Machine-learning estimates, not calculations

Q: What does ML-predicted HSE06 give for an interstitial K atom and Ag occupying one Sr site on neighbouring sites in tetragonal SrTiO3?
A: The binding energy with the Fermi level at the conduction band's bottom is 0.4 eV.

Q: What does estimated HSE06 give for Y at a site normally held by In next to the O_i defect in cubic In2O3?
A: The energy gain upon Y_In(0) + O_i(+1) → Y_In–O_i(+1) is 0.42 eV.

Task: estimate the ML-HSE06 result for the nearest-neighbour pair of a single N interstitial and the B_Zn substitutional defect in wurtzite ZnO.
Answer: binding energy associated with B_Zn(+1) + N_i(+2) → B_Zn–N_i(+3) 0.19 eV

Q: What does ML-HSE06 give for the Si_C-C_i pair in diamond?
A: The binding energy (attraction positive) for Si_C(0) + C_i(0) → Si_C–C_i(0) is 1.21 eV.